Formula & Symmetry & Case & Theory & Remark & Result \\
\hline
amorphous Ge–Te–Se (41 at.% Ge, 33 at.% Te and 26 at.% Se) & - & - & ML-r2SCAN+rVV10 & a learned potential made the glass & formation energy per atom -0.04 eV atom⁻¹ \\
Mg3Be10Zn2H30O30 & P1 & - & ML-r2SCAN & - & electron effective mass m* 0.57 m₀ \\
NiPd2Te6 & P-31m & (10-11) surface plane & an ML model of the study of adsorption in HSE06+D4 (starting from r2SCAN+rVV10's structures) & - & ΔE_H* (HSE06+D4) 0.16 eV \\
AgCaBr3 & C2/m & - & ML-r2SCAN+D4 & - & estimated bandgap energy 3.32 eV \\
Cs4Hg2GeSiS8 & P-42m & (110) surface plane & ML-r2SCAN+rVV10 & - & IP 3.48 eV \\
Zr5ZnAs3 & P63/mcm & (0001) surface plane & ML-r2SCAN & - & specific surface energy 1.63 J/m^2 \\
ScAl3O6 & Pna21 & (010) surface plane & ML-r2SCAN & - & specific surface energy 1.79 J/m^2 \\
Mo(100)/1L GaSe junction & - & - & ML-r2SCAN+rVV10 with HSE06 band edges & this method failed a lab check & n-type Schottky barrier 1.61 eV \\